Estimated by a model fitted to DFT

[surrogate r2SCAN+rVV10] C2/m As2Te3(100) on I4/mmm Sr2TiO4(001): separation work = 0.23 J/m2
[surrogate r2SCAN+rVV10] oP10-CrB4(101)/cubic CoAl2O4(100) interface (remark: this method failed a lab check: work of separation): separation work = 2.4 J/m2